In$_{4}$Si$_{5}$ (I4/mmm) / ML-DFT-r2SCAN / intensity reflection coefficient at 550 nm: 66.1 %
Sc$_{3}$MoB$_{4}$ (Immm) / ML-DFT-r2SCAN / Debye-averaged speed of sound: 6.08 km/s
UAuSe (P4/nmm) / ML-DFT-r2SCAN / mean imaginary dielectric constant ε₂ due to interband transitions at wavelengths of 800 to 2500 nm: 18.8
Y$_{4}$Mn$_{3}$Si (Pmm2) / ML-DFT-r2SCAN / transverse wave speed c$_{T}$: 2.71 km/s